ML estimates (not first-principles results).

GaScZn2O5 (space group Imma, orthorhombic) (300 K) was studied in ML-DFT-r2SCAN, where its phonon thermal conductivity of the isotopically pure crystal equals 13.7 W m⁻¹ K⁻¹. Within ML-DFT-r2SCAN, SnS (tin(II) sulfide) (space group P42/m, tetragonal) (temperature: 300) is found to have a r2SCAN-BTE orientationally averaged lattice thermal conductivity at 300 K in the isotopically pure limit of 1.74 W m⁻¹ K⁻¹. IrCoMgS4 (space group C2/m, monoclinic) (300 K) was studied in ML-DFT-r2SCAN, where its phonon thermal conductivity of the isotopically pure crystal equals 13.0 W m⁻¹ K⁻¹. Within ML-DFT-r2SCAN, HfSi2O6 (space group C2, monoclinic) (300 K) is found to have a phonon thermal conductivity of the isotopically pure crystal of 3.8 W m⁻¹ K⁻¹. Within ML-DFT-r2SCAN, Ga2C3N6 (space group R-3c, rhombohedral) (300 K) is found to have a phonon thermal conductivity of the isotopically pure crystal of 5.9 W m⁻¹ K⁻¹. Within ML-DFT-r2SCAN, LiScRhSb (space group P-1) (temperature: 300) is found to have a r2SCAN-BTE orientationally averaged lattice thermal conductivity at 300 K in the isotopically pure limit of 5.8 W m⁻¹ K⁻¹. Within ML-r2SCAN+U+rVV10, Rb4FeO3 (space group P-1) (at 300 K) is found to have a phonon thermal conductivity of the isotopically pure crystal of 0.84 W m⁻¹ K⁻¹. Within ML-r2SCAN+rVV10, LaBe2B3O8 (space group Cc) (temperature: 300) is found to have a r2SCAN-BTE orientationally averaged lattice thermal conductivity at 300 K in the isotopically pure limit of 8.8 W m⁻¹ K⁻¹. W3Zn2O8 (space group Pc, monoclinic) was studied in ML-DFT-r2SCAN, where its r2SCAN-BTE orientationally averaged lattice thermal conductivity at 300 K in the isotopically pure limit equals 7.7 W m⁻¹ K⁻¹. Within ML-r2SCAN+rVV10, SnAg4SrS5 (space group Pnma, orthorhombic) is found to have a r2SCAN-BTE orientationally averaged lattice thermal conductivity at 300 K in the isotopically pure limit of 0.41 W m⁻¹ K⁻¹. Within ML-DFT-r2SCAN, ordered LiY3Si0.75Ge0.25Se1.75S5.25 (space group P63, hexagonal) (300 K) is found to have a phonon thermal conductivity of the isotopically pure crystal of 1.20 W m⁻¹ K⁻¹. Within ML-r2SCAN+U, FePO4F (space group C2/c, monoclinic) (300 K) is found to have a phonon thermal conductivity of the isotopically pure crystal of 3.9 W m⁻¹ K⁻¹. Sr2GeSb2 (space group P21/c, monoclinic) (temperature: 300) was studied in ML-r2SCAN+rVV10, where its r2SCAN-BTE orientationally averaged lattice thermal conductivity at 300 K in the isotopically pure limit equals 1.94 W m⁻¹ K⁻¹. Within ML-r2SCAN+rVV10, Cd3ZnTe4 (space group P-43m) is found to have a r2SCAN-BTE orientationally averaged lattice thermal conductivity at 300 K in the isotopically pure limit of 4.4 W m⁻¹ K⁻¹. Within ML-r2SCAN+rVV10, Hg2CuBS4 (space group I-42m, tetragonal) (300 K) is found to have a phonon thermal conductivity of the isotopically pure crystal of 0.79 W m⁻¹ K⁻¹. WNiMg2O6 (space group P21/c, monoclinic) (300 K) was studied in ML-r2SCAN+U, where its phonon thermal conductivity of the isotopically pure crystal equals 4.6 W m⁻¹ K⁻¹.